Surrogate-model predictions

1. tetragonal SrTiO3, complex of an As atom occupying a Ti site and F on the O site: ML-predicted HSE06 (remark: shallow levels aren't counted) ε(+2/0) − E_V 2.88 eV
2. Hf0.5Zr0.5O2 in hafnia's polar orthorhombic form, with Hf and Zr in alternate (001) planes, nearest-neighbor pair of Na substituting for Hf and Lu at a Hf site: ML-HSE06 (remark: shallow levels aren't counted) E(+1/0) − E_VBM 0.6 eV
3. 4H-SiC, S at a Si site paired with a Zn atom occupying a C site: estimated HSE06 (remark: shallow levels aren't counted) ε(+2/+1) − E_V 0.31 eV
4. polar orthorhombic HfO2 (Pca21), complex of an extra, interstitial Co atom and an extra, interstitial H atom: surrogate HSE06 (remark: shallow levels aren't counted) E(0/-1) − E_VBM 4.58 eV
5. m-ZrO2, nearest-neighbour configuration of a single Ca atom replacing Zr and the N interstitial: ML-HSE06 (remark: shallow levels aren't counted) +3/+1 charge-state transition energy above the VBM 0.74 eV
6. wurtzite ZnO, Mg on Zn's site next to Ni on Zn's site: estimated HSE06 (remark: shallow levels aren't counted) location of ε(+2/+1) above the valence band edge 0.04 eV
7. rutile SnO2 (P42/mnm), extra, interstitial Fe atom beside B in place of one Sn atom: estimated HSE06 (remark: shallow levels aren't counted) +1/0 level, VBM-referenced 2.61 eV
8. β-Si3N4, vacant silicon site beside lithium on the silicon site: ML-estimated HSE06 (remark: shallow levels aren't counted) transition level above valence band (-3/-4) 3.06 eV
9. InGaZnO4 (P2/m), Nb on In's site next to interstitial O, an ordered alloy: surrogate HSE06 (remark: shallow levels aren't counted) +2/0 level, VBM-referenced 1.87 eV
10. wurtzite GaN (P63mc), interstitial Fe next to interstitial Ga: estimated HSE06 (remark: shallow levels aren't counted) transition level above valence band (+5/+4) 0.09 eV
11. alpha-Al2O3 (R-3c), F_O substitution paired with Li replacing an Al atom: ML-HSE06 (remark: shallow levels aren't counted) 0/-1 level, VBM-referenced 1.14 eV
12. wurtzite AlN, Ga on Al's site next to interstitial Mn: ML-predicted HSE06 (remark: shallow levels aren't counted) transition level above valence band (+2/+1) 2.05 eV
13. bixbyite Y2O3, first-neighbour pair formed by Si at a site normally held by Y and one C atom in place of a host Y atom: ML-estimated HSE06 (remark: shallow levels aren't counted) 0/-2 ionization level above the VBM 4.47 eV
14. zinc-blende InP, nearest-neighbour configuration of Lu substituting for In and the C-on-P substitution: estimated HSE06 (remark: shallow levels aren't counted) ε(0/-1) − E_V 0.08 eV
15. Ge-I, 1NN complex of a single Re atom replacing Ge with interstitial N: ML-HSE06 (remark: shallow levels aren't counted) transition level above valence band (+2/+1) 0.3 eV
16. hexagonal La2O3 (P-3m1), Cr_i defect and C substituting for La side by side: surrogate HSE06 (remark: shallow levels aren't counted) position of the +4/+3 level above the VBM 1.68 eV
17. alpha-quartz SiO2, Na substituting for Si in the first coordination shell of the P-on-Si substitution: ML-estimated HSE06 (remark: shallow levels aren't counted) transition level above valence band (+1/0) 1.28 eV
18. hafnon (HfSiO4), Re_Hf-Ti_Hf pair: ML-predicted HSE06 (remark: shallow levels aren't counted) transition level for -2/-3 relative to the VBM 6.3 eV
19. bixbyite In2O3 (Ia-3), S substituting for O next to Sn substituting for In: surrogate HSE06 (remark: shallow levels aren't counted) thermodynamic charge transition level (+5/+3) from the valence band 0.52 eV
20. beta-Ga2O3 (C2/m), pair made of barium replacing gallium and vanadium at an interstitial site: surrogate HSE06 (remark: shallow levels aren't counted) trap level E_t − E_v (+/0) 3.54 eV
21. 2H-MoS2 (P63/mmc), vacancy of S next to interstitial N: estimated HSE06 (remark: shallow levels aren't counted) (+1/0) level measured from the valence band maximum 0.27 eV
22. CuAu-I ordered InGaAs2 (P-4m2), first-neighbour pair formed by one Al atom in place of a host Ga atom and a vacancy on the Ga sublattice, an ordered alloy: ML-estimated HSE06 (remark: shallow levels aren't counted) ε(-1/-2) referenced to the valence band edge 0.31 eV
23. Si-I, Ga in place of one Si atom beside Al replacing a Si atom: estimated HSE06 (remark: shallow levels aren't counted) ε(0/-1) − E_V 0.41 eV
24. sinoite (disilicon dinitride oxide), As substitutional on Si adjacent to vanadium at an interstitial site: estimated HSE06 (remark: shallow levels aren't counted) (0/-) defect level above the top of the valence band 4.97 eV
25. C-type Sc2O3, Se substituting for O next to W substituting for Sc: ML-predicted HSE06 (remark: shallow levels aren't counted) E(-1/-2) − E_VBM 5.24 eV
26. cubic diamond (carbon), vanadium interstitial defect neighboring substitutional O: ML-estimated HSE06 (remark: shallow levels aren't counted) transition level above valence band (0/-1) 3.86 eV
27. zinc-blende GaAs, nearest-neighbour pair of P on the Ga sublattice and a vacant As site: estimated HSE06 (remark: shallow levels aren't counted) E(0/-1) − E_VBM 0.95 eV
28. cuprite (Cu2O), complex of Li in place of one Cu atom and interstitial F: ML-HSE06 (remark: shallow levels aren't counted) transition level above valence band (+1/0) 0.3 eV
29. cubic CaF2, Si_F-V_F pair: ML-HSE06 (remark: shallow levels aren't counted) E(-1/-2) − E_VBM 9 eV
30. rhombohedral LaAlO3, C_Al-Ga_La pair: ML-HSE06 (remark: shallow levels aren't counted) +3/+2 ionization level above the VBM 0.29 eV
31. MgO (Fm-3m), vacancy left by a missing O atom as a nearest neighbour of Zr on the Mg sublattice: ML-HSE06 (remark: shallow levels aren't counted) location of ε(+1/0) above the valence band edge 5.29 eV
32. zinc-blende SiGe, complex of Ag substituting for Ge and the Si vacancy, an ordered alloy: estimated HSE06 (remark: shallow levels aren't counted) 0/-1 level relative to the VBM 0.33 eV